Calculated results with some random noise added

approximate HSE06 gives carbon substituting for gallium next to substitutional phosphorus on the nitrogen sublattice in wurtzite GaN (remark: C_Ga–P_N(+1) can rearrange into a lower defect; C_Ga–P_N can rearrange into a lower defect; at or just beyond a band edge in HSE06) a transition level for +1/0 relative to the VBM of 2.83 eV.
approximate HSE06 predicts that a vacancy on the O sublattice directly beside a single Ga vacancy in monoclinic Ga2O3 (remark: v_Ga–v_O can rearrange into a lower defect; at or just beyond a band edge in HSE06) has a -1/-3 level, VBM-referenced of 4.56 eV.
approximate HSE06 gives one Ca atom in place of a host Al atom paired with a vacancy on the Al sublattice at nearest-neighbour distance in alpha-Al2O3 (remark: Ca_Al–v_Al(+2) can rearrange into a lower defect; the host may rearrange around Ca_Al–v_Al(+2); Ca_Al–v_Al(+1) can rearrange into a lower defect; a lower state of Ca_Al–v_Al(+1) may be missing; Ca_Al–v_Al can rearrange into a lower defect) a transition level above valence band (+2/+1) of 0.11 eV.
approximate HSE06 gives an empty Hf lattice site as a nearest neighbour of the V_O defect in monoclinic HfO2 in P21/c (remark: v_Hf–v_O(-4) may not be converged) a transition level for -3/-4 relative to the VBM of 6.13 eV.
approximate HSE06 predicts that interstitial H directly beside one O atom in an interstitial position in C-type Y2O3 has a ε(+2/+1) referenced to the valence band edge of 0.47 eV.